Surrogate-model predictions

| Compound | Method | Remark | Work of separation [J m⁻²] |
|---|---|---|---|
| hexagonal Tc(101̄0) grown on orthorhombic PtGe₂(110) | ML-r2SCAN+rVV10 | - | 3.1 |
| orthorhombic CoB(001) grown on α-V₃S(101) | ML-r2SCAN+rVV10 | - | 4.4 |
| cubic TiRu(100) grown on sodalite-type Ca₄Al₆O₁₃(100) | ML-r2SCAN+rVV10 | this method failed a lab check: work of separation | 2.4 |
| Zr(0001)/N-terminated ε-TaN-structured TaN(112̄1) interface | ML-r2SCAN+rVV10 | this method has passed no lab check, and failed one on pairs that react | 4.5 |
| cubic TmAu(110) grown on cubic NaBr(100) | ML-r2SCAN+rVV10 | this method failed a lab check: work of separation | 0.5 |
| body-centered cubic W(100) grown on rhombohedral Tl₂O(0001) | ML-r2SCAN+rVV10 | this method failed a lab check: work of separation | 1.6 |
| orthorhombic Ta₅B₆(010) grown on cubic ZnSe₂(100) | ML-r2SCAN+rVV10 | this method failed a lab check: work of separation | 2.2 |
| tetragonal TaO₂(100) grown on orthorhombic CrB(010) | ML-r2SCAN+rVV10 | - | 3.5 |
| tetragonal Ni₃P(100) grown on bcc Cr(100) | ML-r2SCAN+rVV10 | - | 3.8 |
| cubic GaAs(100) grown on tetragonal Ba₂ZnN₂(001) | ML-r2SCAN+rVV10 | - | 1.5 |
| cubic LaRh₂(111) grown on full-Heusler Co₂FeAl(111) | ML-r2SCAN+rVV10 | - | 3.2 |
| F-43m HfPdSn(100) on R-3m NaScO2(10-14) | ML-r2SCAN+rVV10 | - | 0.8 |
| cubic NiMnSb(110) grown on cubic ZnAl₂O₄(110) | ML-r2SCAN+rVV10 | this method failed a lab check: work of separation | 1.8 |
| C49 ZrSi₂(021) grown on hexagonal YCu₅(101̄0) | ML-r2SCAN+rVV10 | - | 2.7 |
| hexagonal MgB₂(101̄1) grown on cubic GaSb(111)A | ML-r2SCAN+rVV10 | this method failed a lab check: work of separation | 1.3 |
| CsCl-type ErMg(100) grown on P-Ti₃AlC(100) | ML-r2SCAN+rVV10 | - | 2.6 |
| Fm-3m Pb(111) on Pmmn Cu3Ge(100) | ML-r2SCAN+rVV10 | - | 1.6 |
| orthorhombic LaRh(001) grown on anti-ThCr2Si2-type Gd₂BiO₂(001) | ML-r2SCAN+rVV10 | - | 2.4 |
| Fm-3m KF(100) on Fd-3m La2Hf2O7(110) | ML-r2SCAN+rVV10 | - | 0.7 |
| Pm-3m NbRh3(110) on I4/mcm TiSb2(101) | ML-r2SCAN+rVV10 | - | 3.6 |
| rhombohedral CuAlO₂(011̄2) grown on cubic C(100) | ML-r2SCAN+rVV10 | - | 2.6 |
| La(111)/Zr-terminated Zr₂SnC(0001) interface | ML-r2SCAN+rVV10 | this method has passed no lab check, and failed one on pairs that react | 2.5 |
| marcasite-type NiSb₂(010) grown on cementite-type Cr₃C(011) | ML-r2SCAN+rVV10 | - | 3.1 |
| hexagonal NdGa₂(101̄1) grown on tetragonal CuAl₂(101) | ML-r2SCAN+rVV10 | - | 2.2 |